Estimates, from a fitted model

# ML-estimated C12 [gigapascals]
Sn7 Ta3: 77
Br2 Pr2 Si1: 24.0
Cu1 Nb2 Ni3 O9: 127
Sb7 V3: 27.9
Ir0.9Rh0.1: 229
H3Dy: 30.9
trigonal Zn0.99Ni0.01H2O2 (P-3m1): 44.2
In1 Sc3 Te6: 21.7
F10 Ir1 Mg2 Sr1: 36.7
Gd2 N3 Rb3: 26.7
cubic Fe0.9Pd0.1 (Fm-3m): 130
MnTlBr3: 16.2
F8 Gd2 Mn1: 64
Ag2 Cl2 I6 Rb2 Te1: 11.0
CsCl0.22Br0.78: 9.5
LiKSeO4: 22.8
Cs2AgAuF6: 27.2
Ni1 O2 Pd1: 116
ZnCo: 119
Fe0.8Mn0.2: 111
Bi1 I6 Na1 Rb2: 9.0
Mo3Sb2.6Te4.4: 41.6
Na1.2Li0.8SBr6: 10.1
cubic ordered Cs0.5Rb0.5Br (Fm-3m): 6.0
Mo3Sb5.78Te1.22: 74
Ga1 Na1 S2: 29.8
Mn1 Ni2 O4: 138
Br9 In2 Rb3: 9.6
cubic B2 O7 Ti2 (Fd-3m): 118
BaMn2SiOsO7: 88
Nd2 O7 Zn2: 114